Estimated by a model fitted to DFT

{"formula": "GeO2", "sg": "P3121", "case": "B migration by the interstitial mechanism, α-quartz, charge +3", "xc": "ML-HSE06", "migration barrier [eV]": 0.94}
{"formula": "TiO2", "sg": "P42/mnm", "case": "Mo migration by the vacancy mechanism, rutile, on Ti's site, paired with a vacancy of Ti, charge -2", "xc": "ML-predicted r2SCAN", "migration barrier [eV]": 2.28}
{"formula": "SiO2", "sg": "P3221", "case": "vanadium migration by the interstitial mechanism, α-quartz, charge +1", "xc": "estimated r2SCAN", "migration barrier [eV]": 0.85}
{"formula": "Al2O3", "sg": "C2/m", "case": "F migration by the interstitial mechanism, θ-phase, charge +1", "xc": "surrogate HSE06", "migration barrier [eV]": 1.76}
{"formula": "tetragonal SnO", "sg": "P4/nmm", "case": "migration of the K interstitial, singly positive", "xc": "surrogate HSE06", "migration barrier [eV]": 0.48}
{"formula": "zinc-blende CdTe", "sg": "F-43m", "case": "diffusion of Cd-site Hf via Cd vacancies, doubly negative", "xc": "ML-estimated HSE06", "migration barrier [eV]": 1.44}
{"formula": "zinc-blende ZnTe", "sg": "F-43m", "case": "migration of the Co interstitial, singly negative", "xc": "estimated r2SCAN", "migration barrier [eV]": 0.55}
{"formula": "3C-SiC", "sg": "F-43m", "case": "migration of the Hf interstitial, singly positive", "xc": "ML-predicted HSE06", "migration barrier [eV]": 1.9}
{"formula": "ordered zinc-blende SiGe", "sg": "F-43m", "case": "migration of the Co interstitial, net charge 0", "xc": "surrogate HSE06", "migration barrier [eV]": 0.41}
{"formula": "rutile SnO2", "sg": "P4_2/mnm", "case": "migration of the Br interstitial, triply positive", "xc": "surrogate HSE06", "migration barrier [eV]": 1.19}
{"formula": "zircon-type ZrSiO4", "sg": "I4_1/amd", "case": "diffusion of O-site C via O vacancies, doubly negative", "xc": "estimated r2SCAN", "migration barrier [eV]": 3.91}
{"formula": "β-Ga2O3", "sg": "C2/m", "case": "migration of the Mn interstitial, singly positive", "xc": "ML-predicted r2SCAN", "migration barrier [eV]": 0.32}
{"formula": "diamond-cubic C", "sg": "Fd-3m", "case": "diffusion of C-site Ag via C vacancies, singly negative", "xc": "surrogate r2SCAN", "migration barrier [eV]": 8.82}
{"formula": "Cu2O", "sg": "Pn-3m", "case": "Al migration by the interstitial mechanism, cuprite, charge +1", "xc": "ML-estimated r2SCAN", "migration barrier [eV]": 0.71}
{"formula": "ZnO", "sg": "P63mc", "case": "Mo migration by the vacancy mechanism, wurtzite, on Zn's site, paired with a vacancy of Zn, charge -1", "xc": "ML-r2SCAN", "migration barrier [eV]": 1.45}
{"formula": "bixbyite Sc2O3", "sg": "Ia-3", "case": "migration of the Ge interstitial, doubly positive", "xc": "ML-predicted r2SCAN", "migration barrier [eV]": 1.54}